Learned estimates of DFT results for known or invented materials (not calculations)

Crystal  Symmetry  Case  Theory  Remark  Result
BiTlP$_2$S$_7$  P2$_1$/c  P diffusion via vacancies, ion charge: 1, path: the easiest  ML-HSE06 on a learned potential's paths  -  migration energy barrier 1.16 eV
Fe$_5$Y$_3$DyBO$_{15}$  P$\bar{1}$  -  ML-HSE06 hybrid DFT  -  ε$_{inf}$ 4.75
cobalt monophosphide  P$\bar{6}$m2  -  ML-r2SCAN meta-GGA  -  shear modulus 122 GPa
melt-quenched amorphous Al$_2$O$_3$-B$_2$O$_3$-SiO$_2$ (molar ratio 69.8:18.9:11.3)  -  -  ML-r2SCAN meta-GGA  a learned potential made the glass  static dielectric constant 7.23
Ba2MgWO6  Fm-3m  (110) surface, from the bulk band edges  ML-HSE06 hybrid DFT  -  E$_{vac}$ − E$_{VBM}$ 6.96 eV
largely disordered FeCa on top of a-ZrO$_2$, interfacial oxygen 2 nm⁻²  -  -  ML-r2SCAN meta-GGA  a learned potential made the glass  rigid work of separation 3.80 J/m²
rhenium  P6$_3$/mmc  isolated Ni solute atom  ML-r2SCAN meta-GGA  -  heat of solution ΔH$_{sol}$ from the pure element 0.17 eV
orthorhombic perovskite-structured CaTiO$_3$ (001)–Cu (001) interface  -  -  ML-r2SCAN+rVV10 with HSE06 band edges  -  n-type barrier height 0.22 eV
Co$_{25}$Si$_9$(2$\bar{1}$$\bar{1}$3)  P$\bar{3}$  -  ML-r2SCAN meta-GGA  -  work function φ 4.78 eV
ZnLa$_2$Sr  P6$_3$/mcm  -  ML-r2SCAN meta-GGA  -  electron-phonon resistivity at 300 K 143 micro-ohm cm
a-SiO$_2$/a-HfO$_2$ interface with Ta–Ag oxide interlayer (cation ratio 75:25)  -  -  ML-r2SCAN meta-GGA  a learned potential made the glass; this method failed a lab check; the HfO2 is largely crystalline  V$_t$ shift -0.496 V
monoclinic Nd$_2$RuO$_6$(120) slab  P2$_1$/c  -  ML-r2SCAN meta-GGA  -  surface energy σ 0.63 J/m²